These calculated values have been blurred a little, so none is exact

N on O's site next to N on O's site in HfO2 [Pca21] was studied in approximate hybrid DFT (HSE06), where its (2+/+) charge transition level above the VBM equals 2.36 eV.

Within approximate hybrid DFT (HSE06), In on Ga's site next to Zr on Ga's site in β-Ga2O3 [C2/m] is found to have an E<sub>bind</sub> (> 0 is attractive) for (In<sub>Ga</sub>–Zr<sub>Ga</sub>)<sup>•</sup> from In<sub>Ga</sub><sup>×</sup> + Zr<sub>Ga</sub><sup>•</sup> of 0.36 eV.

Mg on Ga's site next to S on N's site in wurtzite GaN [P63mc] was studied in approximate hybrid DFT (HSE06), where its E<sub>bind</sub> (> 0 is attractive) for Fermi level at the valence band maximum equals 0.61 eV.

Fe<sub>i</sub> diffusion in ordered ferroelectric HZO (net charge 0, unpaired electrons: 2) was studied in approximate hybrid DFT (HSE06), where its migration barrier E<sub>m</sub> in the [1 0 0] direction equals 1.15 eV.

N migration by the interstitial mechanism in SiC [P63mc] (4H, charge -1) was studied in approximate hybrid DFT (HSE06), where its E<sub>m</sub> in the (0 0 1) plane equals 2.67 eV.

Within approximate hybrid DFT (HSE06), a vacancy of O next to a vacancy of Si in α-quartz SiO2 [P3221] is found to have a (0/−) charge transition level below the CBM of 4.33 eV.

Within approximate hybrid DFT (HSE06), the Li<sub>Mg</sub>-Li<sub>Mg</sub> complex in magnesia (MgO) [Fm-3m] is found to have an E<sub>bind</sub> (> 0 is attractive) for (Li<sub>Mg</sub>–Li<sub>Mg</sub>)′ from Li<sub>Mg</sub>′ + Li<sub>Mg</sub><sup>×</sup> of 0.26 eV.

Within approximate DFT (r2SCAN), Li<sub>i</sub> diffusion in corundum aluminium oxide (singly positive) is found to have an E<sub>m</sub> in the (0 0 1) plane of 2.57 eV.

Within approximate DFT (r2SCAN), He<sub>i</sub> diffusion in orthorhombic yttrium trifluoride (net charge 0) is found to have a migration barrier E<sub>m</sub> in the [0 1 0] direction of 0.97 eV.

Within approximate hybrid DFT (HSE06), the C<sub>N</sub>-B<sub>Al</sub> complex in wurtzite aluminum nitride [P6<sub>3</sub>mc] is found to have an E<sub>bind</sub> (> 0 is attractive) for (B<sub>Al</sub>–C<sub>N</sub>)<sup>×</sup> from B<sub>Al</sub><sup>×</sup> + C<sub>N</sub><sup>×</sup> of 0.76 eV.

The O<sub>i</sub>-Pt<sub>Si</sub> complex in diamond cubic silicon was studied in approximate hybrid DFT (HSE06), where its (0/−) charge transition level above the VBM equals 0.92 eV.

The H<sub>i</sub>-Nb<sub>Zr</sub> complex in monoclinic zirconium oxide was studied in approximate hybrid DFT (HSE06), where its (−/2−) charge transition level above the VBM equals 4.92 eV.

The V<sub>Ga</sub>-Zn<sub>Ga</sub> complex in IGZO (InGaZnO<sub>4</sub>) [P2/m] (long-range-ordered alloy) was studied in approximate hybrid DFT (HSE06) (remark: the host may rearrange around Zn_Ga–v_Ga(+2); Zn_Ga–v_Ga(+2) has rearranged away from the named sites; the host may rearrange around v_Ga(0); v_Ga can rearrange into a lower defect), where its E<sub>bind</sub> (> 0 is attractive) for (Zn<sub>Ga</sub>–V<sub>Ga</sub>)<sup>••</sup> from Zn<sub>Ga</sub><sup>•</sup> + V<sub>Ga</sub><sup>×</sup> + h⁺ equals 1.84 eV.

Within approximate hybrid DFT (HSE06), the N<sub>O</sub>-N<sub>O</sub> complex in wurtzite zinc(II) oxide is found to have an E<sub>bind</sub> (> 0 is attractive) for neutral defects of 0 eV.

Within approximate hybrid DFT (HSE06), the V<sub>Y</sub>-Ge<sub>Y</sub> complex in bixbyite yttrium(III) oxide (remark: the host may rearrange around Ge_Y–v_Y(+1)) is found to have a (+/2−) charge transition level above the VBM of 2.22 eV.